Estimates, from a fitted model

For each compound: ML-estimated Debye characteristic temperature [K]; ML-estimated total thermal conductivity [W/m·K]; ML-estimated volume per atom [Å³]; ML-estimated melting temperature T_m [K]; ML-estimated Young's modulus [GPa]
ScGa2Cd, 313, 48.3, 18.5, 1163, 116
CdFeN, 332, 10.8, 13.0, 1281, 145
EuSiAu, 222, 8.6, 22, 1489, 95
Hg$_{3}$Mn$_{6}$As$_{10}$Ge$_{3}$, 228, 2.18, 21, 1027, 75
Ru$_{4}$Co$_{3}$CdO$_{12}$, 469, 3.79, 10.4, 1487, 186
Nd$_{6}$In$_{6}$Sb$_{5}$Os$_{3}$Pd$_{6}$, 216, 9.7, 22, 1517, 107
Pt$_{4}$AlEr, 267, 11.6, 16.4, 1983, 204
Pr3GaReBiO11, 348, 1.26, 13.6, 1602, 130
Hf$_{0.38}$Ti$_{0.62}$C, 696, 34.4, 11.4, 3440, 440
Cu$_{1.5}$Y$_{0.5}$Os$_{2}$O$_{7}$, 452, 5.1, 10.7, 1562, 207
Ta$_{4}$SiNi, 342, 12.3, 15.7, 2398, 317
Cu$_{4}$TlY, 284, 1.94, 15.8, 1186, 128
Al$_{1.01}$Co$_{0.495}$Ni$_{0.4208}$Li$_{0.0742}$, 578, 63, 12.1, 1603, 231
Mn$_{13}$Cs, 329, 3.37, 15.4, 1392, 116
Nd2PdO5, 377, 3.13, 13.7, 1979, 161
Sm2Ga9V5, 396, 9.4, 16.5, 1537, 182
VNbTiSb$_{3}$, 304, 4.31, 20, 1605, 150
LaCa$_{0.9}$Ba$_{0.1}$NiO$_{4}$, 424, 2.30, 12.6, 1862, 164
NiSnEu, 207, 9.4, 22, 1308, 76
PAlPd$_{2}$, 257, 16.7, 14.8, 1292, 112
Zn1.5895Co0.2805Mn0.43Fe0.7BO5, 523, 4.12, 10.1, 1476, 158
InBa$_{2}$LiGe$_{2}$, 220, 1.08, 29, 1155, 59
SnNb, 304, 10.5, 21, 1739, 170
Mo$_{5}$Si$_{2.49}$P$_{0.51}$, 472, 12.5, 14.1, 2243, 307